# Learned estimates of DFT results for materials that may not exist

Tl<sub>2</sub>Hg<sub>2</sub>PtBr<sub>8</sub> (C2/m)
functional: ML-r²SCAN+rVV10
electron band mass: 0.90 m_0

NbCuSb (Pnma)
functional: ML-r²SCAN
bulk modulus B: 137 GPa